| Compound | Space group | Method | Remark | Result |
|---|---|---|---|---|
| VPd<sub>3</sub>/ZnO (10-10) metal-semiconductor junction | - | ML-r²SCAN with HSE06 band edges | this method failed a lab check | Schottky barrier Φ<sub>n</sub> -0.13 eV |
| PuCu<sub>4</sub>Ni<sub>14</sub> | #162 | ML-r²SCAN | - | bare plasma frequency ω<sub>pl</sub> 3.21 eV |